Machine-learning estimates, not calculations

Crystal; Method; Remark; Work of separation W_sep [J m⁻²]
Pt(100)/BaBr₂(100) stack; surrogate r²SCAN+rVV10; this method failed a lab check: work of separation; 0.9